Rough figures, taken from calculations and perturbed at random.

With exchange and correlation described by approximate HSE06, the association energy (neutral pair from neutral constituents, energy cost of separating the pair) for C on Ga's site next to Sc on Ga's site in wurtzite GaN (P63mc) is about 0.26 eV.
The approximate HSE06 number for the association energy (neutral pair from neutral constituents, energy cost of separating the pair) of S on As's site next to interstitial H in zinc-blende GaAs (F-43m) is about 1.68 eV.
The approximate HSE06 result for the association energy (neutral pair from neutral constituents, energy cost of separating the pair) of Zn on Ga's site next to interstitial Li in wurtzite GaN (P63mc) is 3.59 eV.
The association energy (neutral pair from neutral constituents, energy cost of separating the pair) that approximate HSE06 assigns to Ta on Mo's site next to a vacancy of S in 2H-MoS2 (P63/mmc) is 0.07 eV.
The approximate HSE06 result for the association energy (neutral pair from neutral constituents, energy cost of separating the pair) of Ca on Hf's site next to La on Hf's site in monoclinic HfO2 (P21/c) (remark: the host may rearrange around Ca_Hf–La_Hf(0); the host may rearrange around Ca_Hf(0)) is 1.0 eV.
Entry for W on In's site next to a vacancy of In in InGaZnO4 (P2/m, an ordered alloy) (remark: the host may rearrange around v_In(0)): approximate HSE06 association energy (neutral pair from neutral constituents, energy cost of separating the pair) = about 7.4 eV.
Question: For Cd on Ga's site next to Mn on Ga's site in wurtzite GaN (P63mc), what is the association energy (neutral pair from neutral constituents, energy cost of separating the pair) in approximate HSE06? Answer: about 1.2 eV.
With the approximate HSE06 functional, the association energy (neutral pair from neutral constituents, energy cost of separating the pair) for Ga on Zn's site next to Ga on Zn's site in wurtzite ZnO (P63mc) works out to -0.58 eV.
Question: For Si(Ga)–Si(Ga) in zinc blende gallium(III) phosphide, what is the association energy (neutral pair from neutral constituents, energy cost of separating the pair) in approximate HSE06? Answer: 0.37 eV.
Modelling Al(Si)–V(C) in 3C-silicon carbide (F-43m) (remark: Al_Si(0) may not be converged) with approximate HSE06, one finds that the association energy (neutral pair from neutral constituents, energy cost of separating the pair) is 3.0 eV.
The association energy (neutral pair from neutral constituents, energy cost of separating the pair) obtained with approximate HSE06 for O(N)–Si(N) in β-silicon nitride (remark: the host may rearrange around O_N(0)) is 1.87 eV.
